Surrogate-model predictions

- cubic ThTe(111)/trigonal Co₂AlSi₂(011̄1) interface: ML-estimated r2SCAN+rVV10 ideal work of separation 2.3 J/m2
- trigonal Ti₂O(0001)/rhombohedral CaCO₃(101̄1) interface: ML-estimated r2SCAN+rVV10 (remark: this method failed a lab check: work of separation) ideal work of separation 1.1 J/m2
- rhombohedral Al₂O₃(0001)/trigonal Nd₂O₂Se(0001) interface: ML-estimated r2SCAN+rVV10 ideal work of separation 1.9 J/m2
- tetragonal Hf₅Te₄(110)/cubic HoHg(110) interface: ML-estimated r2SCAN+rVV10 ideal work of separation 1.5 J/m2
- hexagonal TiB₂(101̄1)/hexagonal MoC(101̄0) interface: ML-estimated r2SCAN+rVV10 ideal work of separation 4.5 J/m2
- cubic Pt(111)/rhombohedral As(0001) interface: ML-estimated r2SCAN+rVV10 ideal work of separation 2.1 J/m2
- cubic Si(100)/orthorhombic FeP₂(101) interface: ML-estimated r2SCAN+rVV10 ideal work of separation 2.3 J/m2
- P63/mmc Tl(10-10) on Fm-3m Al(100): ML-estimated r2SCAN+rVV10 ideal work of separation 1.1 J/m2
- Hf(0001)/OsB₂(210) (ruthenium diboride structure) interface: ML-estimated r2SCAN+rVV10 (remark: this method has passed no lab check, and failed one on pairs that react) ideal work of separation 5 J/m2
- tetragonal CoPt(101)/hexagonal ScB₂(112̄0) interface: ML-estimated r2SCAN+rVV10 ideal work of separation 3.9 J/m2
- cubic Bi₄Ge₃O₁₂(110)/cubic CeO₂(110) interface: ML-estimated r2SCAN+rVV10 ideal work of separation 1.3 J/m2
- cubic V₃Si(110)/orthorhombic Rb₂S₅(001) interface: ML-estimated r2SCAN+rVV10 (remark: this method failed a lab check: work of separation) ideal work of separation 4.1 J/m2